Machine-learning estimates, not calculations

tetragonal SrTiO3, nearest-neighbour configuration of one Hf atom in place of a host Ti atom and the N_O substitutional defect | ML-predicted HSE06 | complex binding energy, Hf_Ti(0) + N_O(+2) → Hf_Ti–N_O(+2): -0.14 eV
diamond, Hf on C's site next to interstitial H | ML-estimated HSE06 (remark: shallow levels aren't counted) | transition level below conduction band (+1/0): 2.52 eV
silicon, nearest-neighbour configuration of one Mn atom in an interstitial position and the Mg-on-Si substitution | ML-estimated HSE06 | binding energy (positive if they attract) (between neutral defects): 2.61 eV
monoclinic HfO2, P_Hf-Ta_Hf pair | ML-HSE06 | binding energy (positive if they attract) (P_Hf(-3) + Ta_Hf(-1) → P_Hf–Ta_Hf(-4)): 0.02 eV
bixbyite Sc2O3, Al_Sc-Te_O complex | ML-HSE06 (remark: shallow levels aren't counted) | transition level above valence band (0/-2): 5.56 eV
rhombohedral LaAlO3, Ga on La's site next to Sb on Al's site | estimated HSE06 | binding energy (positive if they attract) (Ga_La(0) + Sb_Al(0) → Ga_La–Sb_Al(0)): 0.62 eV
wurtzite AlN (space group P63mc), Ca on Al's site next to interstitial Cr | estimated HSE06 | binding energy (attraction positive) for Ca_Al(-1) + Cr_i(+1) → Ca_Al–Cr_i(0): 0.94 eV
3C-SiC (space group F-43m), S on C's site next to interstitial vanadium (V, which isn't a vacancy) | estimated HSE06 (remark: shallow levels aren't counted) | (4+/3+) thermodynamic transition level above the valence band edge: 0.42 eV